# Properties predicted by machine learning for materials that may not exist (not first-principles results)

Calculations on NaNdTi2O6 (Pmc21) with ML-HSE06 hybrid DFT (remark: 4f levels left out) yield an estimated band gap of 4.30 eV.
Calculations on SrCa3Se2S2 (I4/mmm) with ML-r²SCAN+rVV10 yield a bulk elastic modulus of 56 GPa.
With ML-r²SCAN+rVV10, quasi-harmonic to first order, we obtain for orthorhombic SnTlLi2CsO4 (#46) a mean linear thermal expansion coefficient at 300 K from r2SCAN of 17.3 10⁻⁶/K.
Calculations on AlF3 (P42/m) with ML-r2SCAN meta-GGA yield a shear modulus of 61 GPa.
Calculations on triclinic Sn4Ni3Sc2YB (#1) with ML-DFT (PBEsol) yield a shear modulus of 52 GPa.
With ML-r2SCAN meta-GGA, we obtain for Pd3P on top of SiGe(110) an interfacial energy of 0.13 J/m².
Calculations on the Mn5Si3-structured Ti5Si3(10−10)–CuAu(101) interface with ML-r²SCAN+rVV10 (remark: this method failed a lab check) yield a reversible work per unit area to separate the interface into two free surfaces of 3.14 J/m².
Calculations on HfRh2As2 (P-3m1) with ML-r2SCAN meta-GGA yield a shear modulus of 43.6 GPa.